All values below are estimates from a machine-learned model of what the named method would give, not calculations or measurements. Some random noise has been added.

ML-r²SCAN puts the energy of segregation (dopant at the optimal interface site minus dopant in the semiconductor) for substitutional P on the Si site placed at the a-Al0.6Si0.4O1.7-on-Si(001) interface (remark: an idealized interface; a learned potential made the glass) at about -0.49 eV.
ML-r²SCAN puts the best-site segregation energy (interface minus semiconductor interior) for interstitial Cl at an interface site in the Cr3Si/Si(110) stack (remark: an idealized interface) at -3.8 eV.
The ML-r²SCAN relaxed adhesion energy (work per area to split the interface, minimized over which surface keeps the impurity) for the Au(001)/bixbyite-type In2O3(110) interface after the addition of F at 1.11 monolayer coverage (remark: not checked against measurements) is 0.9 J/m^2.
What does ML-HSE06 give for the interstitial detachment energy (cost of moving the added interstitial far from the cluster, all species neutral) of the defect in diamond-cubic Ge (Fd-3m) made by adding Al at an interstitial site to the P2V complex? 5.1 eV.
In ML-r²SCAN, the minimum segregation energy (interface minus semiconductor interior, at the most favourable site) associated with the Te_Si substitutional defect sitting between the Au3Zn film and the Si(111) surface (remark: an idealized interface) is about -1.22 eV.
The ML-HSE06 value of the pairing energy (neutral pair from neutral constituents, positive means attraction) for the Be–Si complex (Be_C–Si_C) in cubic diamond (C) is 2.1 eV.
For a system consisting of Fe at an interstitial site bound to a cluster of one Bi substituted next to a vacancy in diamond cubic silicon (remark: all defects neutral), the ML-HSE06 interstitial-to-cluster binding energy is 2.48 eV.
The ML-r²SCAN value of the solute segregation energy (energy with the dopant at its preferred interface site less that with it in the semiconductor) for B on the Si sublattice at the interface of Li (bcc) on SiGe(001) (remark: an idealized interface) is about -1.0 eV.
Applied to the vacancy-centred Te2Sn2V cluster in diamond-cubic Ge (Fd-3m), ML-HSE06 gives the total complex binding energy (summed formation energies of the neutral constituents minus that of the neutral cluster) as 5.61 eV.
ML-r²SCAN work of separation after relaxation for the Ta(110)/MoSi-terminated Mo3Si(001) boundary decorated with 12.6 atoms of Cl per square nanometre (remark: not checked against measurements): about 0.8 J/m^2.
Evaluating the impurity-modified work of separation for an interface holding 3.1 B atoms per square nanometre between TiN(001) and B-terminated MgB2(0001) (remark: this method has passed no lab check, and failed one on pairs that react) with ML-r2SCAN+rVV10 gives 2.1 J/m^2.
The ML-HSE06 prediction for the association energy (positive means attraction) for neutral defects of Zn on Si's site next to interstitial N in diamond cubic Si (Fd-3m) is about 1.6 eV.
As for an overlayer of TiN(001) on RuSi(110) with Mn at 5.6 atoms per nm² at the buried interface (remark: not checked against measurements), the work of separation with ML-r²SCAN comes out at 2.3 J/m^2.
